Properties predicted by machine learning for possibly hypothetical materials

We ran ML-r2SCAN+rVV10 on the orthorhombic Ba2YInSe5 (010) surface (Cmc21, No. 36) and found that its ionization energy is 5.52 eV.

We ran ML-r2SCAN+rVV10 on C11H16BrSb (P21) and found that its hole mass is 6.6 m_e.

We ran ML-r2SCAN+U on tetragonal Rb2MnF4 (I4/mmm, No. 139) and found that its shear modulus is 19.0 GPa.

We ran ML-r2SCAN+U on monoclinic K2MnIn2O6 (C2/m, No. 12) (remark: without LO-TO splitting) and found that its top optical phonon is 580 cm-1.

When the junction between HgxMg1−xS (x = 0.125) and GaAs, coherently strained to (001)-oriented Ge is calculated with ML-HSE06 + spin-orbit coupling (remark: this method failed a lab check), the electron barrier from the first layer into the second is -0.04 eV.

When a-TiO2-TeO2-Al2O3 (19.3 mol% TeO2 and 7 mol% Al2O3, balance TiO2) is calculated with ML-r2SCAN+rVV10 (remark: a learned potential made the glass), the density is 4.16 g/cm³.

We ran ML-r2SCAN on the (001) surface of Hf2Ga3IrS7 (C2) and found that its ionization energy is 5.41 eV.

When a-Hf0.5Sn0.5O2 is calculated with ML-r2SCAN (remark: a learned potential made the glass), the static dielectric constant is 16.5.

When a-Te72Ag15Se13 is calculated with ML-r2SCAN with HSE06's shift (remark: a learned potential made the glass; this method failed a lab check), the estimated Tauc gap is 0.36 eV.

We ran ML-r2SCAN on the cubic Sr2SmPaO6 (111) surface (Fm-3m, No. 225) (from the bulk band edges) (remark: 4f levels left out) and found that its ionization energy is 3.60 eV.

When the Se interstitial in tetragonal BaLa2ZnS5 (I4/mcm, No. 140) (Δμ at the growth limit of lowest defect ΔH_f) is calculated with ML-r2SCAN with HSE06 band edges (remark: further charges may be stable), the formation energy with Fermi level in mid gap is 2.21 eV.

We ran ML-r2SCAN on cubic AgGaAl4S8 (F-43m, No. 216) and found that its shear modulus is 37.2 GPa.

We ran ML-PBEsol on the tetragonal ScPd7 (107) surface (I4/mmm, No. 139) and found that its work function is 4.87 eV.

We ran ML-r2SCAN on the AuSn/ZnTe(110) interface and found that its interface energy is 0.63 J/m².

When a-SiO2-MgO (28 mol% MgO, balance SiO2) is calculated with ML-r2SCAN (remark: a learned potential made the glass), the estimated gap with tail states is 4.43 eV.

We ran ML-r2SCAN+rVV10 with HSE06 band edges on hexagonal NbN(10-11) on rhombohedral Bi2Te3(0001) (remark: this method failed a lab check) and found that its electron barrier is -0.81 eV.

When TiSi2(010) (Cmcm) on cubic PbS(111) is calculated with ML-r2SCAN+rVV10 with HSE06 band edges (remark: this method failed a lab check), the electron barrier is -0.17 eV.

When tetragonal CaMg5Cu9Pt4Rh4 (P42mc, No. 105) is calculated with ML-r2SCAN, the plasma frequency is 4.03 eV.

When Im-3m Ta(110) on R-3 Te4O9(0001) is calculated with ML-r2SCAN+rVV10 with HSE06 band edges (remark: this method failed a lab check), the electron barrier is 0.44 eV.

We ran ML-r2SCAN on triclinic TiSiHg8O8 (P-1, No. 2) and found that its static permittivity is 13.2.

We ran ML-r2SCAN on monoclinic YScNb2Ge2C (Pm, No. 6) and found that its shear modulus is 82 GPa.

When a Ba vacancy in trigonal BaIr2P2 (P3221, No. 154) is calculated with ML-HSE06 (remark: further charges may be stable), the transition level above valence band (0/-1) is 0.00 eV.

When single-layer Sb2Te3/Pd(110) is calculated with ML-r2SCAN+rVV10 with HSE06 band edges (remark: this method failed a lab check), the electron barrier is 0.07 eV.

We ran ML-r2SCAN on the Sc/ZnO(0001) interface and found that its interface energy is -7.10 J/m².